Properties predicted by machine learning for known or invented materials (not simulated directly):

* NiBi2 (C2/m): ML-r2SCAN+rVV10, from the Fermi surface mean plasma frequency 4.42 eV
* fluorine in molybdenum at 700 K: ML-r²SCAN free energy of segregation to grain boundaries -2.67 eV
* (1 1 0)-oriented monoclinic AgMgGaTe3 surface (Cm): ML-r2SCAN+rVV10 ionization potential 5.47 eV
* hexagonal Cs2NaBi (P63/mmc): ML-HSE predicted band gap 0.49 eV
* monoclinic Rb2K2Sb2O5 (Cm): ML-r²SCAN bulk modulus 25.9 GPa
* orthorhombic V12ReOs3 (Cmmm): ML-r²SCAN predicted band gap 0.00 eV
* orthorhombic PbLaCuS3 (Pnma), temperature: 300: ML-r2SCAN+rVV10 mean lattice thermal conductivity with one isotope of each element at 300 K by the Boltzmann equation in r2SCAN 0.83 W/(m K)
* amorphous P2Si2O9 on SiGe: ML-r2SCAN with hybrid band edges (remark: a learned potential made the glass; this method failed a lab check) electron barrier 3.83 eV
* monoclinic TlGeBrF2 (P21/m): ML-HSE predicted band gap 3.84 eV
* CuLiCr2O6 (P21/c), (10-1) surface: an ML model of the study of adsorption in HSE06 (starting from r2SCAN's structures) adsorption energy of OH by HSE06 0.87 eV
* orthorhombic Sc6MnRh5 (Immm): ML-r²SCAN energy of formation -0.87 eV per atom
* CsK3ZnInSbSe3 (R3m), Se on Sb's site, in the growth that favours it most: ML-r2SCAN+rVV10 with HSE06 band edges (remark: further charges may be stable) formation energy with Fermi level in mid gap 0.62 eV
* melt-quenched amorphous Si32As31Ga9Se28: ML-r2SCAN+D3 (remark: a learned potential made the glass) formation energy -0.19 eV/atom
* Cu10Au3Zn4GaAl2Sb10 (C2), (30-1) surface: ML-r²SCAN surface energy 0.72 J/m²
* tetragonal Rh2InSn (I4/mmm): ML-r²SCAN plasma frequency 5.84 eV
* junction between Ba0.5Sr0.5TiO3 and PbSn0.5Ti0.5O3 on AgSbO3(001): an ML model of a dielectric-dependent hybrid+SOC (remark: this method failed a lab check) hole barrier from the first layer into the second -0.64 eV
* CaZr2O5 (Pmmn): ML-r²SCAN static permittivity 16.1
* PbV2O7 (Pa-3): ML-r²SCAN shear modulus 20.2 GPa
* Cs2CoP4O12 (P21/c): ML-r2SCAN+U+rVV10 hole mass 23.6 m_e
* In0.3125Ga0.6875As0.1875Sb0.8125/InP on InP(001): ML-HSE06+SOC (remark: this method failed a lab check) electron barrier from the first layer into the second -0.24 eV
* orthorhombic NdHoCuSn4 (Cmcm): ML-GGA-PBEsol bulk modulus 74 GPa
* monoclinic Sr3Er2Ru12O36 (Pm): ML-r²SCAN mean electron mass 3.6 electron masses
* triclinic Al2PdZn (P-1): ML-r²SCAN predicted band gap 0.00 eV
* rhombohedral AlGeSe (R-3m), neutral selenium monovacancy (V_Se), Se-rich: ML-r2SCAN+D4 defect formation energy 4.09 eV